ML-r2SCAN+rVV10 gives the Ga(010)/scheelite-type PbWO4(001) interface (remark: this method failed a lab check) a reversible work per unit area to separate the interface into two free surfaces of 0.54 J/m².
ML-r2SCAN gives ThCoP (space group No. 194) a shear modulus of 57 GPa.
ML-r2SCAN+rVV10 predicts that CsZnAs (space group No. 187) has an electron effective mass of 0.132 mₑ.
ML-r2SCAN gives Cs6MnBi2 (space group No. 189) a shear modulus of 4.85 GPa.
ML-HSE06 gives TlUO3 (space group No. 221) a predicted band-gap energy of 3.40 eV.
ML-r2SCAN+rVV10 gives monolayer PtS2 on IrTe2 a rigid work of separation of 0.33 J/m².
an ML model of a learned potential gives Bi38Sb15Te47 glass a mass density of 5.96 g/cm3.
ML-r2SCAN predicts that a Ru3Hf electrode on a-ZrO2 (remark: a learned potential made the glass; this method failed a lab check) has an effective work function (EWF) of 4.20 eV.
ML-HSE06 predicts that a lanthanum substitutional on yttrium (La(Y)) in yttrium trifluoride (space group No. 176) (remark: further charges may be stable) has an E(0/1+) - E_VBM of 2.54 eV.
ML-r2SCAN+rVV10 gives Fd-3m LaNi2(110) on P-3m1 SnSe2(0001) (remark: this method failed a lab check) a work per unit area to separate the interface into two free surfaces of 2.66 J/m².
ML-r2SCAN+rVV10 with HSE06 band edges gives O on S's site in HgS (space group P3221) (in the growth that favours it most) (remark: further charges may be stable) a defect formation enthalpy with the Fermi energy at midgap of 0.84 eV.
ML-r2SCAN predicts that BaSr3Te2O10 (space group No. 14) has an E_form of -2.33 eV/atom.